Learned estimates of DFT results for materials that may not exist (not simulated directly)

With ML-r²SCAN+rVV10, we obtain for bilayer Ni3Cl8 (remark: this method failed a lab check) a separation energy per unit area of 0.237 J/m². With ML-r²SCAN+rVV10, we obtain for two-layer Mn2Ga2S5 (remark: this method failed a lab check) a separation energy per unit area of 0.273 J/m². With ML-r²SCAN+rVV10, we obtain for two-layer ZrTe (remark: this method failed a lab check) a separation energy per unit area of 0.493 J/m². Calculations on two-layer V2PtS6 with ML-r²SCAN+rVV10 (remark: this method failed a lab check) yield a separation energy per unit area of 0.363 J/m².